Estimated by a model fitted to DFT

ML-HSE06 predicts that substitutional Sc on the In sublattice beside Mn at an In site in InGaZnO4 (P2/m) (an ordered alloy) (remark: shallow levels aren't counted) has a transition level below conduction band (+1/0) of 2.07 eV.
ML-HSE06 predicts that In occupying one Zn site next to the Na interstitial in zinc-blende ZnS (F-43m) has a binding energy for In_Zn(0) + Na_i(+1) + e⁻ → In_Zn–Na_i(0) of 0.28 eV.
ML-HSE06 predicts that B on the Si site paired with W at a Si site in zinc-blende SiGe (an ordered alloy) (remark: shallow levels aren't counted) has a 0/-1 level, VBM-referenced of 0.93 eV.
surrogate HSE06 gives the V_Zr-N_i pair in monoclinic ZrO2 a stabilization energy of the pair in v_Zr(0) + N_i(+3) → v_Zr–N_i(+3) of 3.14 eV.
ML-predicted HSE06 gives Ga on Sb's site next to Ge on Ga's site in zinc-blende GaSb an energy gain upon Ga_Sb(-1) + Ge_Ga(+1) → Ga_Sb–Ge_Ga(0) of 0.64 eV.
estimated HSE06 predicts that interstitial F beside Fe at a Ge site in argutite (GeO2) (remark: shallow levels aren't counted) has a 0/-1 level relative to the VBM of 1.28 eV.
estimated HSE06 gives the first-neighbour pair formed by one N atom in an interstitial position and the Cu interstitial in 4H-SiC a binding energy of the pair in charge state 0 of 1.78 eV.
ML-estimated HSE06 gives the Be_Al-O_i pair in corundum (Al2O3) a binding energy (positive if they attract) (Fermi level at the conduction band's bottom) of -0.44 eV.
surrogate HSE06 gives a nearest-neighbor pair of a Cu_i interstitial and a Ti_Hf substitution in monoclinic HfO2 (remark: shallow levels aren't counted) a thermodynamic -2/-3 level above the valence band of 5.66 eV.
estimated HSE06 gives interstitial Te with charge 0 in Y2O3 (Ia-3) (bixbyite) a migration barrier of 1.12 eV.
surrogate HSE06 gives a nearest-neighbor pair of a Mo atom occupying a Ga site and Mg on the Ga site in wurtzite GaN (P63mc) an equilibrium binding energy at the conduction band's bottom of 0.09 eV.
ML-estimated r2SCAN predicts that Te substituting Ir and migrating via a Ir vacancy in Ir (Fm-3m) (fcc) has a migration barrier of 2.46 eV.
ML-estimated HSE06 predicts that Sc_Be + V_Be complex in charge state -1 in BeO (wurtzite) has a migration enthalpy of 2.3 eV.
ML-HSE06 predicts that the Ge_Ti substitutional defect adjacent to C occupying one O site in anatase TiO2 (remark: shallow levels aren't counted) has a transition level above valence band (+4/+2) of 3.11 eV.
ML-HSE06 gives the 0 state of Hf(C) diffusing via V(C) in C (Fd-3m) (diamond-cubic) an activation energy for migration of 9.67 eV.
ML-estimated HSE06 gives a fluorine atom at an interstitial site paired with a Ni_i interstitial in zinc-blende GaAs a binding energy for F_i(-1) + Ni_i(+1) → F_i–Ni_i(0) of 0.57 eV.
ML-estimated HSE06 predicts that the Zn vacancy immediately neighbouring a vacant Zn site in ZnTe (F-43m) has a binding energy (positive if they attract) (v_Zn(-2) + v_Zn(-1) → v_Zn–v_Zn(-3)) of -0.22 eV.
surrogate HSE06 gives an oxygen vacancy beside lanthanum substituting for gallium in beta-Ga2O3 (C2/m) (remark: shallow levels aren't counted) a ε(+2/0) referenced to the valence band edge of 3.02 eV.
surrogate r2SCAN gives Cl migration by the vacancy mechanism in InP (F-43m) (zinc-blende, on P's site, paired with a vacancy of P, charge +1) a kinetic barrier to long-range diffusion of 2.21 eV.
ML-estimated r2SCAN gives Bi interstitial carrying total charge +5 in rock-salt MgO a migration barrier of 3.67 eV.
surrogate HSE06 gives the nearest-neighbour pair of Ag substituting for Zn and Cu occupying one Zn site in B4 ZnO a binding energy (Fermi level at the valence band's top) of 0.05 eV.
estimated HSE06 predicts that N on O's site next to Te on O's site in α-quartz SiO2 (remark: shallow levels aren't counted) has a +3/+2 ionization level above the VBM of 0.28 eV.
ML-HSE06 predicts that interstitial Se in the +4 charge state in HfSiO4 (zircon-type) has a kinetic barrier to long-range diffusion of 1.98 eV.
ML-predicted HSE06 gives the Mg_Sn-N_O complex in rutile SnO2 (remark: shallow levels aren't counted) a (0/-2) level measured from the valence band maximum of 1.97 eV.